Machine-learning estimates, not calculations

We ran surrogate HSE06 on the Ga-on-C substitution immediately neighbouring a single N interstitial in 4H-SiC (P63mc) and found that its binding energy in the neutral charge state is 1.21 eV.
When an extra, interstitial nickel atom beside molybdenum at a zirconium site in monoclinic ZrO2 (P21/c) is calculated with surrogate HSE06, the energy gain upon Mo_Zr(-1) + Ni_i(0) → Mo_Zr–Ni_i(-1) is 0.51 eV.
When a missing N atom beside Ga on the B site in h-BN (P63/mmc) is calculated with ML-estimated HSE06, the complex binding energy for total charge +1 is 2.71 eV.